Surrogate-model predictions

LiZn(111) deposited on Li(110) | estimated r²SCAN+rVV10 | work of separation: 1.1 J/m²
Hf3AlN(001) deposited on CdP2(100) | estimated r²SCAN+rVV10 (remark: this method failed a lab check: work of separation) | work of separation: 1.9 J/m²
Pd3B(010) deposited on trigonal SiO2(10-10) | estimated r²SCAN+rVV10 (remark: this method failed a lab check: work of separation) | work of separation: 2.1 J/m²
V8N(100) deposited on TiRe(100) | estimated r²SCAN+rVV10 | work of separation: 6.3 J/m²
R-3m LiPb(10-11) on P6/mmm CoSn(10-10) | estimated r²SCAN+rVV10 | work of separation: 1.7 J/m²
Mg(10-11) deposited on CdAs2(110) | estimated r²SCAN+rVV10 (remark: this method failed a lab check: work of separation) | work of separation: 1.1 J/m²
I41/amd Mo2N(001) on Fm-3m Rb2O(100) | estimated r²SCAN+rVV10 (remark: this method failed a lab check: work of separation) | work of separation: 0.4 J/m²
ZrS(001) deposited on Ba3GeO(010) | estimated r²SCAN+rVV10 (remark: this method failed a lab check: work of separation) | work of separation: 0.7 J/m²
TaIr3(100) deposited on Hf3Te2(001) | estimated r²SCAN+rVV10 | work of separation: 1.8 J/m²
B13C2(0001) deposited on CaS(100) | estimated r²SCAN+rVV10 (remark: this method failed a lab check: work of separation) | work of separation: 0.9 J/m²
FeRh(111) deposited on Os(0001) | estimated r²SCAN+rVV10 | work of separation: 4.6 J/m²
Nb2B3(010) deposited on ZnAs(010) | estimated r²SCAN+rVV10 (remark: this method failed a lab check: work of separation) | work of separation: 2.5 J/m²
ZrSiS(001) deposited on SrTiO3(100) | estimated r²SCAN+rVV10 (remark: this method failed a lab check: work of separation) | work of separation: 0.6 J/m²
Au(001) on top of LaAlO3(10−14) | estimated r²SCAN+rVV10 (remark: this method failed a lab check: a work of adhesion's change between two substrates) | work of separation: 0.9 J/m²
LaRh2(110) deposited on cubic C(110) | estimated r²SCAN+rVV10 (remark: this method failed a lab check: work of separation) | work of separation: 4 J/m²
FeAl3Si2(001) deposited on cubic NbN(100) | estimated r²SCAN+rVV10 | work of separation: 2.5 J/m²